## In3Pd2Ba4 [#12]
ML-DFT-r2SCAN results
plasma energy: 2.44 eV

## Al3Ag7Sr2 [#10]
ML-DFT-r2SCAN results
plasma energy: 5.12 eV

## AgPt2Sc2 [#25]
ML-DFT-r2SCAN results
plasma energy: 4.09 eV

## ordered CaAuAs0.5P0.5 [#187]
ML-DFT-r2SCAN results
plasma energy: 1.20 eV

## GaPd2Sb [#123]
ML-DFT-r2SCAN results
plasma energy: 6.65 eV

## BiGa4Cr2YAs6 [#194]
ML-r2SCAN+rVV10 results
plasma energy: 2.10 eV

## AlSn2Pd4La [#38]
ML-DFT-r2SCAN results
plasma energy: 4.24 eV

## ScTa2Ga4 [I4/mmm]
ML-DFT-r2SCAN results
plasma energy: 3.80 eV

## ordered HfMn6Al0.75Ga5.25 [#71]
ML-DFT-r2SCAN results
plasma energy: 1.82 eV

## Sr2CuSi3GePd3 [#13]
ML-DFT-r2SCAN results
plasma energy: 4.53 eV

## Au2Pd5La [#62]
ML-DFT-r2SCAN results
plasma energy: 3.24 eV

## Cu3CaGe [#129]
ML-DFT-r2SCAN results
plasma energy: 5.22 eV

## MnCu3 [#12]
ML-DFT-r2SCAN results
plasma energy: 5.70 eV

## AuAgTi6 [#200]
ML-DFT-r2SCAN results
plasma energy: 2.42 eV

## In4Ga2Y3 [#12]
ML-DFT-r2SCAN results
plasma energy: 3.64 eV

## MgAu3Sn [Pmmn]
ML-DFT-r2SCAN results
plasma energy: 6.13 eV

## AuCuHfMg [#216]
ML-DFT-r2SCAN results
plasma energy: 4.90 eV

## ordered Al0.875Ga0.125CoNi2 [#99]
ML-DFT-r2SCAN results
plasma energy: 4.23 eV

## Mn4Pt2Y3 [#12]
ML-DFT-r2SCAN results
plasma energy: 2.00 eV

## Th2CAs [#166]
ML-r2SCAN+rVV10 results
plasma energy: 3.79 eV

## Y5InGe2 [I4/mcm]
ML-DFT-r2SCAN results
plasma energy: 1.67 eV

## Ga3Ni12Ta [#123]
ML-DFT-r2SCAN results
plasma energy: 2.28 eV

## CrTa5 [#194]
ML-DFT-r2SCAN results
plasma energy: 3.57 eV

## CaPd3 [P63/mmc]
ML-DFT-r2SCAN results
plasma energy: 3.42 eV

## SnNi6As [#123]
ML-DFT-r2SCAN results
plasma energy: 2.96 eV

## Sn4Rh5Sr2 [#69]
ML-DFT-r2SCAN results
plasma energy: 3.36 eV

## Rh2LaSrN2 [#115]
ML-DFT-r2SCAN results
plasma energy: 4.87 eV

## Ni8Zn7Al8Sc [#53]
ML-DFT-r2SCAN results
plasma energy: 3.93 eV

## Co3VNbBe4Ti3 [#47]
ML-DFT-r2SCAN results
plasma energy: 2.70 eV

## Ca4YInCu3Rh3 [R-3m]
ML-DFT-r2SCAN results
plasma energy: 3.41 eV

## SnInBa4 [#15]
ML-DFT-r2SCAN results
plasma energy: 1.47 eV

## FePt6Y [#123]
ML-DFT-r2SCAN results
plasma energy: 4.10 eV